Surrogate-model predictions

Calculations on tetragonal MoO2 (100) on top of B2 TbZn (110) with estimated r2SCAN+rVV10 yield an ideal work of separation of 3.2 J m⁻².

Calculations on WC-type ZrTe (10-11) on top of face-centered cubic Al (100) with estimated r2SCAN+rVV10 yield an ideal work of separation of 2.1 J m⁻².

With estimated r2SCAN+rVV10, we obtain for TiN (001)/BiOCl (001) (matlockite type) (remark: this method failed a lab check: a work of adhesion's change between two substrates) an ideal work of separation of 0.6 J m⁻².

Calculations on CaF2-type NiSi2 (110) on top of orthorhombic Sr2SnS4 (100) with estimated r2SCAN+rVV10 (remark: this method failed a lab check: work of separation) yield an ideal work of separation of 0.5 J m⁻².

With estimated r2SCAN+rVV10, we obtain for cubic PrB6 (111) on top of orthorhombic V3B4 (001) an ideal work of separation of 3.3 J m⁻².

Calculations on hexagonal MgB2 (0001) on top of fcc Cu (111) with estimated r2SCAN+rVV10 yield an ideal work of separation of 3.9 J m⁻².

Calculations on Im-3m Cr(100) on Pm-3n Nb3Sn(100) with estimated r2SCAN+rVV10 yield an ideal work of separation of 3.2 J m⁻².

With estimated r2SCAN+rVV10, we obtain for rhombohedral Ti8C5 (0001) on top of cubic CsH (100) (remark: this method failed a lab check: work of separation) an ideal work of separation of 1.4 J m⁻².

Calculations on full-Heusler Co2MnGe (110) on top of hexagonal WC (10-10) with estimated r2SCAN+rVV10 yield an ideal work of separation of 4.3 J m⁻².

Calculations on face-centered cubic Al (111) on top of tetragonal BaMoO4 (112) with estimated r2SCAN+rVV10 (remark: this method failed a lab check: work of separation) yield an ideal work of separation of 0.6 J m⁻².

With estimated r2SCAN+rVV10, we obtain for L12 NbRh3 (100) on top of tetragonal Pt2Si (112) an ideal work of separation of 4.4 J m⁻².

Calculations on cubic HoTe (100) on top of rhombohedral Ba2PCl (10-14) with estimated r2SCAN+rVV10 (remark: this method failed a lab check: work of separation) yield an ideal work of separation of 0.7 J m⁻².

With estimated r2SCAN+rVV10, we obtain for Sn (100)/B-terminated TiB2 (0001) (aluminium diboride type) (remark: this method has passed no lab check, and failed one on pairs that react) an ideal work of separation of 2.2 J m⁻².

Calculations on cubic YH2 (111) on top of cubic K2Se (111) with estimated r2SCAN+rVV10 (remark: this method failed a lab check: work of separation) yield an ideal work of separation of 0.2 J m⁻².

Calculations on Fe (110)/Si2N2O (110) (sinoite type) with estimated r2SCAN+rVV10 (remark: this method failed its lab check) yield an ideal work of separation of 2.5 J m⁻².

Calculations on hexagonal Hf2S (0001) on top of hexagonal Co (0001) with estimated r2SCAN+rVV10 yield an ideal work of separation of 4.5 J m⁻².

Calculations on P21/m HfTe3(001) on Fd-3m ZnFe2O4(100) with estimated r2SCAN+rVV10 (remark: this method failed a lab check: work of separation) yield an ideal work of separation of 0.4 J m⁻².

With estimated r2SCAN+rVV10, we obtain for TiAl (101)/SiO2 (0001) (quartz structure) (remark: this method failed a lab check: a work of adhesion's change between two substrates) an ideal work of separation of 0.3 J m⁻².

Calculations on orthorhombic VB (010) on top of cubic ScNiSb (100) with estimated r2SCAN+rVV10 (remark: this method failed a lab check: work of separation) yield an ideal work of separation of 3.2 J m⁻².

With estimated r2SCAN+rVV10, we obtain for R-3c Ni3C(10-14) on P42/mnm MgSb2O6(001) (remark: this method failed a lab check: work of separation) an ideal work of separation of 2.9 J m⁻².

Calculations on P63/mmc Ta2GaC(0001) on Fm-3m BaO(100) with estimated r2SCAN+rVV10 (remark: this method failed a lab check: work of separation) yield an ideal work of separation of 1.3 J m⁻².

Calculations on Pm-3m PrCd(111) on Amm2 BaTiO3(100) with estimated r2SCAN+rVV10 (remark: this method failed a lab check: work of separation) yield an ideal work of separation of 2.3 J m⁻².

Calculations on tetragonal VNi3 (112) on top of L12 Ni3Si (110) with estimated r2SCAN+rVV10 yield an ideal work of separation of 4.5 J m⁻².

Calculations on P-3m1 Ni2In3(01-11) on F-43m AlSb(110) with estimated r2SCAN+rVV10 (remark: this method failed a lab check: work of separation) yield an ideal work of separation of 1.3 J m⁻².

Calculations on Al(001) on WSi-ended W5Si3(110) (W5Si3 structure) with estimated r2SCAN+rVV10 (remark: this method has passed no lab check, and failed one on pairs that react) yield an ideal work of separation of 3.7 J m⁻².

With estimated r2SCAN+rVV10, we obtain for C2/c BiO2(111) on P-3m1 HfSe2(0001) an ideal work of separation of 0.3 J m⁻².

Calculations on tetragonal CuAu (110) on top of trigonal MgI2 (01-11) with estimated r2SCAN+rVV10 (remark: this method failed a lab check: work of separation) yield an ideal work of separation of 0.6 J m⁻².

With estimated r2SCAN+rVV10, we obtain for P63/mmc Pt2Si3(10-10) on Cmcm Pd3Te2(010) an ideal work of separation of 2 J m⁻².

Calculations on P6/mmm NbAu2(10-10) on P21/c La2SiO5(010) with estimated r2SCAN+rVV10 (remark: this method failed a lab check: work of separation) yield an ideal work of separation of 1.8 J m⁻².

With estimated r2SCAN+rVV10, we obtain for P63/mmc Os(10-10) on Im-3m Ta(110) an ideal work of separation of 6.6 J m⁻².

Calculations on rhombohedral NdAlO3 (10-14) on top of orthorhombic ZnSiN2 (010) with estimated r2SCAN+rVV10 yield an ideal work of separation of 2 J m⁻².

With estimated r2SCAN+rVV10, we obtain for cubic ScPd3 (100) on top of rutile-type IrO2 (100) an ideal work of separation of 3.9 J m⁻².